Learned estimates of DFT results for materials that may not exist.

formula & functional & remark & work of separation with slabs frozen at the interface geometry [J/m2] \\
\hline
crystalline W$_3$TiN$_4$ on an a-HfO$_2$ substrate & ML-r²SCAN & a learned potential made the glass & 2.39 \\